| crystal | symmetry | theory | incompressibility [GPa] |
|---|---|---|---|
| hexagonal YAuZn₄ | P6/mmm | ML-r²SCAN | 94 |